Machine-learning estimates, not calculations

With surrogate HSE06, we obtain for W on the Hf sublattice adjacent to a single N atom replacing O in HfSiO4 (I41/amd) a pair binding energy (N_O(+4) + W_Hf(+2) → N_O–W_Hf(+6)) of -2.17 eV.
Calculations on one Pt atom in place of a host Si atom in the first coordination shell of one Au atom in place of a host Si atom in silicon with estimated HSE06 (remark: shallow levels aren't counted) yield a transition level for -1/-2 relative to the VBM of 1.04 eV.
Calculations on the first-neighbour pair formed by a single Nb atom replacing Ga and Nb substituting for In in In0.5Ga0.5As, with In and Ga in alternate (001) planes (the real alloy is mostly random) with ML-predicted HSE06 yield an equilibrium binding energy at the valence band's top of -0.41 eV.
Calculations on Li replacing a Ga atom next to Sn at a Ga site in wurtzite GaN with ML-estimated HSE06 yield a fixed-charge binding energy for Li_Ga(0) + Sn_Ga(+1) → Li_Ga–Sn_Ga(+1) of 0.26 eV.
With estimated HSE06, we obtain for a nearest-neighbor pair of substitutional W on the Hf sublattice and Ta on the Hf site in HfZrO4 (Pc) (an ordered alloy) a binding energy (positive if they attract) (Ta_Hf(0) + W_Hf(0) → Ta_Hf–W_Hf(0)) of 0.22 eV.
With surrogate HSE06, we obtain for a complex of Zn on the Al sublattice and C on the N sublattice at nearest-neighbour separation in 2H-AlN (remark: shallow levels aren't counted) a E(+3/+2) − E_VBM of 0.95 eV.
With ML-predicted r2SCAN, we obtain for interstitially diffusing Sc carrying total charge +3 in SiC (4H) a migration enthalpy of 2.32 eV.
With surrogate HSE06, we obtain for Cd on B's site next to Ga on B's site in cubic BN a binding energy (positive if they attract) (Fermi level at the conduction band's bottom) of -0.37 eV.
Calculations on S substituting for Ge next to an extra Li atom between lattice sites in diamond-cubic Ge (Fd-3m) with ML-estimated HSE06 (remark: shallow levels aren't counted) yield a ε(+1/-1) − E_V of 0.73 eV.
With ML-predicted HSE06, we obtain for a complex of hafnium substituting for germanium and substitutional indium on the germanium sublattice in quartz-type GeO2 (remark: shallow levels aren't counted) a location of ε(0/-1) above the valence band edge of 1.56 eV.
With ML-estimated HSE06, we obtain for Be migration by the interstitial mechanism in SnO (P4/nmm) (tetragonal, charge +2) a hopping barrier for long-range diffusion of 0.76 eV.
Calculations on a complex of oxygen in place of one silicon atom and a palladium atom occupying a silicon site in zinc-blende SiGe (F-43m) (an ordered alloy) with surrogate HSE06 yield a binding energy when E_F lies at the conduction band's bottom of 0.41 eV.
Calculations on diffusing Se interstitials in charge state +2 in WS2 (P63/mmc) (bulk 2H) with estimated r2SCAN yield a migration barrier of 1.13 eV.
Calculations on a nearest-neighbor pair of the In vacancy and Hf in place of one In atom in bixbyite In2O3 with estimated HSE06 (remark: shallow levels aren't counted) yield a ε(+1/-2) referenced to the valence band edge of 1.74 eV.
Calculations on the 1NN complex of Y substituting for Zn with In at a site normally held by Zn in B4 ZnO with estimated HSE06 yield a binding energy (attraction positive) for In_Zn(+1) + Y_Zn(+1) → In_Zn–Y_Zn(+2) of -0.46 eV.
With surrogate HSE06, we obtain for a nearest-neighbor pair of an iron interstitial and gallium replacing an arsenic atom in zinc-blende GaAs (remark: shallow levels aren't counted) a ε(+1/0) above the valence band maximum of 0.16 eV.
Calculations on Ge on Ga's site next to interstitial Na in beta-Ga2O3 (C2/m) with ML-predicted HSE06 yield a stabilization energy of the pair in Ge_Ga(+1) + Na_i(+1) → Ge_Ga–Na_i(+2) of -0.37 eV.
Calculations on the complex formed by a vanadium interstitial and a H interstitial in HfO₂ (Pca2₁, orthorhombic) with ML-predicted HSE06 (remark: shallow levels aren't counted) yield a trap level E_t − E_v (+3/+4) of 2.52 eV.
With ML-HSE06, we obtain for the Ag_Ga-La_Ga pair in cubic GaP a pair binding energy at total charge -1 of 0.13 eV.
With surrogate HSE06, we obtain for the 1NN complex of F at an interstitial site with Fe at a site normally held by Al in α-Al2O3 a charge-conserving binding energy for Fe_Al(0) + F_i(0) → Fe_Al–F_i(0) of 0.66 eV.
Calculations on diffusing Sr interstitials [+2] in InGaZnO4 (P2/m) (ordered crystalline) with ML-estimated r2SCAN yield a migration energy of 1.33 eV.
Calculations on the first-neighbour pair formed by Y at a site normally held by Si and Hf occupying one Zr site in ZrSiO4 (I41/amd) with ML-predicted HSE06 (remark: shallow levels aren't counted) yield a +2/+1 level, VBM-referenced of 0.17 eV.
With ML-HSE06, we obtain for N on the O sublattice and In occupying one La site on neighbouring sites in rhombohedral LaAlO3 (remark: shallow levels aren't counted) a position of the +4/+3 level above the VBM of 0.51 eV.
Calculations on the nearest-neighbour pair of the H_i defect and the Se-on-N substitution in β-Si3N4 (P63/m) with estimated HSE06 yield a complex binding energy, Se_N(+1) + H_i(+1) → Se_N–H_i(+2) of -0.66 eV.
Calculations on Mg on the La sublattice in the first coordination shell of one Ge atom in place of a host La atom in hexagonal La2O3 with ML-HSE06 (remark: shallow levels aren't counted) yield a +2/0 level below the conduction band minimum of 4.51 eV.
Calculations on the S_Ta–V_Ta complex in TaC (rock-salt) with ML-predicted r2SCAN yield a migration barrier of 4.7 eV.
Calculations on interstitial Mn beside Cu substituting for Mg in B1 MgO with estimated HSE06 yield a fixed-charge binding energy (q = -1) of 0.87 eV.
Calculations on Nb interstitial, q = +5 in bixbyite Sc2O3 with surrogate r2SCAN yield a migration barrier of 2.48 eV.
With estimated HSE06, we obtain for the W_Zr-Y_Zr complex in monoclinic ZrO2 a fixed-charge binding energy (q = +1) of 0.58 eV.
Calculations on an interstitial Cu atom as a nearest neighbour of interstitial H in zinc-blende ZnS with surrogate HSE06 yield an association energy for Cu_i(+1) + H_i(-1) → Cu_i–H_i(0) of 1.2 eV.
With ML-r2SCAN meta-GGA, we obtain for vanadium diffusing interstitially in zinc-blende indium(III) phosphide (3+ charge state) a migration barrier of 1.38 eV.
With ML-estimated HSE06, we obtain for Na on the Si site paired with interstitial O in α-quartz SiO2 an energy gain upon Na_Si(0) + O_i(0) → Na_Si–O_i(0) of 3.17 eV.